{"compound": "amorphous Al₂O₃-SiO₂-HfO₂ (31 mol% HfO₂ and 29 mol% Al₂O₃, balance SiO₂)", "method": "ML-r2SCAN+rVV10", "remark": "a learned potential made the glass", "density [g/cm³]": 4.53}
{"compound": "amorphous WO₃-Ta₂O₅ (29.9 mol% Ta₂O₅, balance WO₃)", "method": "ML-r2SCAN+rVV10", "remark": "a learned potential made the glass", "density [g/cm³]": 6.13}
{"compound": "amorphous Ge77Co12Y11 oxynitride with 5% N", "method": "ML-r2SCAN+rVV10", "remark": "a learned potential made the glass", "density [g/cm³]": 4.37}
{"compound": "amorphous In66Zn20Sn14 oxide", "method": "ML-r2SCAN+rVV10", "remark": "a learned potential made the glass", "density [g/cm³]": 6.67}
{"compound": "amorphous S₅₄As₄₆", "method": "ML-r2SCAN+rVV10", "remark": "a learned potential made the glass", "density [g/cm³]": 3.25}
{"compound": "amorphous GeO₂/P₂O₅-doped SiO₂ (15.8 mol% GeO₂ and 5.3 mol% P₂O₅)", "method": "ML-r2SCAN+rVV10", "remark": "a learned potential made the glass", "density [g/cm³]": 2.48}
{"compound": "amorphous Se₄₂Te₂₄S₁₈Ge₁₆", "method": "ML-r2SCAN+rVV10", "remark": "a learned potential made the glass", "density [g/cm³]": 4.31}
{"compound": "amorphous Fe54Si24La22", "method": "ML-DFT (r2SCAN)", "remark": "a learned potential made the glass", "density [g/cm³]": 6.28}